Estimates, from a fitted model

ML-estimated formation enthalpy [eV atom⁻¹]
Na$_3$HoGeCl$_{10}$ | -1.92
Cr$_2$SO$_4$ | -1.92
MgZrF6 | -3.97
Ce3Zr33Co | -0.09
Lu$_3$FeO$_6$ | -3.33
Rh2Se3 | -0.46
Ca2Mg | -0.10
V2S9 | -0.53
NbSi$_{1.6}$Pd$_{0.4}$ | -0.64
Hf$_3$Fe | -0.17
LiAu$_2$ | -0.37
MgN$_6$ | 0.21
Cs$_2$Zn$_2$Si$_2$O$_7$ | -2.56
PdC | 0.23
Cd$_2$N$_3$ | 0.37
Gd3Pt4 | -1.14